Estimates, from a fitted model

For each compound: ML-estimated effective mass [m₀]; ML-estimated band gap [eV]
CuBa2Te3 | 0.500 1.1
NaFeSe2 | 2.14 0.8
BaB2RuS6 | 6.7 2.0
Sn0.02Si0.98Ge | 0.299 1.1
CaCeN2 | 7.8 1.9
GeC | 0.376 2.6
Cd2Si | 0.155 0.51
K3SDy2O8 | 0.68 5.4
NaHBrCl | 0.385 6.4
Cd1.058Fe0.092In1.7Hf0.15O4 (Fd-3m) | 0.240 2.8
Mn3SrSi6O16 | 0.475 5.3
Eu4Si2S3O7 | 2.08 2.4
In0.37Ga0.63As | 0.0374 0.9
Bi3ZnCl3O4 | 0.435 3.0
Al5CuS8 (Fd-3m) | 0.56 2.8
SbSeCl | 0.459 2.0